Output of a DFT surrogate.

Calculations on amorphous Fe54Si15B31 (at.%) with ML-r2SCAN (remark: a learned potential made the glass) yield a formation energy of -0.04 eV/atom. Calculations on YRu2Si2 (yttrium ruthenium silicide) [I4/mmm] with ML-r2SCAN yield a resistivity at 300 K of 14.5 μΩ cm. Calculations on the (211) facet of Ga15SbN16 [Im-3m] with ML-r2SCAN yield a work function of 4.55 eV. Calculations on Rb6RuF12 (rubidium ruthenium fluoride) [Pc] with ML-r2SCAN yield a mean electron effective mass of 30 electron masses. With ML-r2SCAN+rVV10, we obtain for CuGeS [P213] a shear modulus of 39.1 GPa. With ML-r2SCAN, we obtain for the Zr3Bi–Al2O3 interface (remark: a learned potential made the glass) a unrelaxed work of separation of 1.38 J/m². With ML-r2SCAN with HSE06 band edges, we obtain for Cu at an interstitial site in BaF2 (barium fluoride) [Fm-3m] (in the growth that favours it most) (remark: further charges may be stable) a formation energy with Fermi level in mid gap of 2.55 eV. Calculations on Hf3Si21N32 [P-6] with ML-r2SCANh yield an electronic permittivity of 4.50. With ML-r2SCAN, we obtain for Y4SiCSb [Cmcm] a plasma frequency of 2.36 eV. With ML-r2SCAN, we obtain for Rh2Sn in contact with GaN(000-1) an interface energy of 1.50 J/m². Calculations on a Zr interstitial in ZrSi2N4 [I-4] (in the growth that favours it most) with ML-r2SCAN with HSE06 band edges (remark: further charges may be stable) yield a formation energy with Fermi level in mid gap of 4.00 eV. With ML-r2SCAN+rVV10 with HSE06 band edges, we obtain for Fm-3m LaMg3(110) on a P-31m SrSb2O6(10-11) substrate (remark: this method failed a lab check) an electron barrier of 0.14 eV.